Machine-learning estimates, not calculations

When the N_O-Ag_Hf complex in polar orthorhombic HfO2 in Pca21, orthorhombic is calculated with ML-estimated HSE06, the E_bind (Ag_Hf′′ + N_O•• ⇌ (Ag_Hf–N_O)×, energy released on pairing) is 2.77 eV.

When the Zn_Al-Li_Al complex in α-Al2O3 is calculated with ML-estimated HSE06, the E_bind (Li_Al× + Zn_Al× ⇌ (Li_Al–Zn_Al)×, energy released on pairing) is 0.54 eV.